Compound & Symmetry & Method & Formation enthalpy [eV per atom] \\
\hline
Al$_4$Te$_3$Re$_2$O$_{21}$ & Pc & ML-r2SCAN meta-GGA & -1.9 \\
cesium yttrium molybdenum oxide CsYMo$_2$O$_8$ & P2/c & ML-r2SCAN meta-GGA & -2.6 \\